# Predictions of a model fitted to DFT for real and hypothetical materials (not calculations)

With ML-DFT (r2SCAN), we obtain for Y8Si3PS4 in R-3m a plasmonic quality −ε1/ε2 at 633 nm of 0.0. Calculations on tetragonal Sc9Si5N3 in #107 with ML-DFT (r2SCAN) yield a plasmonic quality −ε1/ε2 at 633 nm of 0.0. With ML-DFT (r2SCAN), we obtain for orthorhombic AgPb14Ga in #38 a plasmonic quality −ε1/ε2 at 633 nm of 0.9. With ML-DFT (r2SCAN), we obtain for Ba3Al4Sn2 in Cmm2 a plasmonic quality −ε1/ε2 at 633 nm of 0.0. With ML-r²SCAN+rVV10, we obtain for monoclinic Ba6PdN in #12 a plasmonic quality −ε1/ε2 at 633 nm of 0.1. With ML-DFT (r2SCAN), we obtain for orthorhombic LaAgBi in #44 a plasmonic quality −ε1/ε2 at 633 nm of 0.0. Calculations on Cu5Ni2Zr in I4/mmm with ML-DFT (r2SCAN) yield a plasmonic quality −ε1/ε2 at 633 nm of 0.2. Calculations on tetragonal MgTiCu10Pd4 in #139 with ML-DFT (r2SCAN) yield a plasmonic quality −ε1/ε2 at 633 nm of 0.4. Calculations on hexagonal Sc4NiRh2Zn in #194 with ML-DFT (r2SCAN) yield a plasmonic quality −ε1/ε2 at 633 nm of 0.2. With ML-DFT (r2SCAN), we obtain for hexagonal Mg3Ga in #194 a plasmonic quality −ε1/ε2 at 633 nm of 1.0. With ML-DFT (r2SCAN), we obtain for orthorhombic LaGaCu in #62 a plasmonic quality −ε1/ε2 at 633 nm of 0.0. Calculations on monoclinic La4Cu2N in #12 with ML-DFT (r2SCAN) yield a plasmonic quality −ε1/ε2 at 633 nm of 0.4. Calculations on Sr2La13GaRh3 in Immm with ML-DFT (r2SCAN) yield a plasmonic quality −ε1/ε2 at 633 nm of 0.4. Calculations on tetragonal Fe5VRh2 in #115 with ML-DFT (r2SCAN) yield a plasmonic quality −ε1/ε2 at 633 nm of 0.1. Calculations on monoclinic La2AuZn2 in #12 with ML-DFT (r2SCAN) yield a plasmonic quality −ε1/ε2 at 633 nm of 0.6. With ML-DFT (r2SCAN), we obtain for hexagonal Dy5Ru19P12 in #189 a plasmonic quality −ε1/ε2 at 633 nm of 0.0. With ML-DFT (r2SCAN), we obtain for tetragonal Ba2Ag4Al3Sb in #115 a plasmonic quality −ε1/ε2 at 633 nm of 0.5. With ML-DFT (r2SCAN), we obtain for tetragonal MgPdGa5 in #123 a plasmonic quality −ε1/ε2 at 633 nm of 0.9. Calculations on orthorhombic Ca3IrZn in #59 with ML-DFT (r2SCAN) yield a plasmonic quality −ε1/ε2 at 633 nm of 0.2. Calculations on Al3Sb in Pmmm with ML-r²SCAN+rVV10 yield a plasmonic quality −ε1/ε2 at 633 nm of 1.2. With ML-DFT (r2SCAN), we obtain for hexagonal Pd2Ir in #194 a plasmonic quality −ε1/ε2 at 633 nm of 1.0. Calculations on tetragonal As2Ni9Ga in #123 with ML-DFT (r2SCAN) yield a plasmonic quality −ε1/ε2 at 633 nm of 0.5. With ML-DFT (r2SCAN), we obtain for tetragonal SrCu2Zn9 in #141 a plasmonic quality −ε1/ε2 at 633 nm of 0.4. With ML-DFT (r2SCAN), we obtain for tetragonal Y5Pd2Co in #140 a plasmonic quality −ε1/ε2 at 633 nm of 0.2.